Surrogate-model predictions

- FeNi(100)/Cr₃Si(100): ML-r2SCAN+rVV10 work of separation 5 J/m^2
- TeO₂(101)/ZnSb₂O₆(100): ML-r2SCAN+rVV10 work of separation 0.9 J/m^2
- Pnma BaBr2(001) on P-3m1 HfS2(0001): ML-r2SCAN+rVV10 work of separation 0.3 J/m^2
- Pm-3m PdCu3(111) on P-3m1 Ta2C(0001): ML-r2SCAN+rVV10 work of separation 4.6 J/m^2
- Gd₂BiO₂(101)/CuSbS₂(100): ML-r2SCAN+rVV10 (remark: this method failed a lab check: work of separation) work of separation 1 J/m^2
- P63/mmc Nd(0001) on I4/mcm Zr2Ni(101): ML-r2SCAN+rVV10 work of separation 2.7 J/m^2
- tetragonal BaTiO₃(100)/CsAu(110): ML-r2SCAN+rVV10 work of separation 0.8 J/m^2
- Pm-3m Ba3SnO(100) on Pm-3n Mo3Ge(100): ML-r2SCAN+rVV10 work of separation 2 J/m^2
- P-3m1 Ni2In3(10-10) on Pnma YAlO3(110): ML-r2SCAN+rVV10 (remark: this method failed a lab check: work of separation) work of separation 1.3 J/m^2
- ScPd₃(111)/CaCd₂P₂(0001): ML-r2SCAN+rVV10 (remark: this method failed a lab check: work of separation) work of separation 1.7 J/m^2
- WN(0001)/ZrS(001): ML-r2SCAN+rVV10 work of separation 3.2 J/m^2
- BaBr₂(101)/Pr₂O₂S(011̄1): ML-r2SCAN+rVV10 work of separation 0.4 J/m^2
- CoGe₂(201)/Hf₂Ge(211): ML-r2SCAN+rVV10 work of separation 3 J/m^2
- P-4m2 CdZnTe2(112) [zincblende (110)] on C2/m BaBiO3(010): ML-r2SCAN+rVV10 work of separation 1 J/m^2
- Pnma Sb2S3(100) on P21/c SrNb2O6(010): ML-r2SCAN+rVV10 work of separation 0.6 J/m^2
- Cu₆Sn₅(001)/BaI₂(100): ML-r2SCAN+rVV10 (remark: this method failed a lab check: work of separation) work of separation 0.4 J/m^2
- LaS(100)/CoSn₂(101): ML-r2SCAN+rVV10 work of separation 1.4 J/m^2
- Li(110)/γ-LiAlO2-type LiAlO₂(100) stack: ML-r2SCAN+rVV10 (remark: this method failed a lab check: a work of adhesion's change between two substrates) work of separation 0.5 J/m^2
- P-3m1 Ag2F(10-10) on I4/mcm Fe2B(101): ML-r2SCAN+rVV10 work of separation 1.9 J/m^2
- ZrAl₃(101)/NiAl(110): ML-r2SCAN+rVV10 work of separation 2.8 J/m^2
- PdS(110)/CaF₂(110): ML-r2SCAN+rVV10 work of separation 0.3 J/m^2
- ScNbO₄(010)/Ba₂ZrS₄(001): ML-r2SCAN+rVV10 work of separation 1.2 J/m^2
- Imm2 Cu2GeTe3(121) on P-31m Ta2N(11-2-1): ML-r2SCAN+rVV10 work of separation 2.4 J/m^2
- Ru(0001)/PdGe(111): ML-r2SCAN+rVV10 work of separation 3.6 J/m^2
- Ti₈C₅(011̄2)/HoS(100): ML-r2SCAN+rVV10 work of separation 1.7 J/m^2
- WN(101̄0)/hexagonal CdSe(0001)A: ML-r2SCAN+rVV10 (remark: this method failed a lab check: work of separation) work of separation 0.4 J/m^2
- Fm-3m Ar(110) on Fm-3m RbCl(110): ML-r2SCAN+rVV10 work of separation 0.1 J/m^2
- TiRe(100)/RbN₃(001): ML-r2SCAN+rVV10 (remark: this method failed a lab check: work of separation) work of separation 1.8 J/m^2
- NiSi(001)/WTe₂(001): ML-r2SCAN+rVV10 work of separation 0.7 J/m^2
- AlB2-type YSi₂(101̄0)/FeCo(110): ML-r2SCAN+rVV10 work of separation 3.4 J/m^2
- Ni(001)/Ta-terminated ε-Fe2N-type Ta₂N(0001) stack: ML-r2SCAN+rVV10 (remark: this method has passed no lab check, and failed one on pairs that react) work of separation 5.7 J/m^2
- I4/mmm HfH2(112) on P-4m2 InGaP2(100) [zincblende (110)]: ML-r2SCAN+rVV10 (remark: this method failed a lab check: work of separation) work of separation 1.8 J/m^2